ML estimates for possibly hypothetical materials.

HgZnGeSe4 (#82) was studied in ML-r2SCAN+rVV10 and r2SCAN, where its largest longitudinal piezoelectric stress constant equals 0.24 C m⁻².
BaCa4V6CO22 (P21) was studied in ML-r²SCAN, where its largest longitudinal piezoelectric stress constant equals 0.25 C m⁻².
Within ML-r2SCAN+U and PBEsol+U, SrNiRuO6 (#149) is found to have a largest longitudinal piezoelectric stress constant of 0.27 C m⁻².
Within ML-r²SCAN, Na4Al3Ti3O12Cl (P-43n) is found to have a largest longitudinal piezoelectric stress constant of 0.30 C m⁻².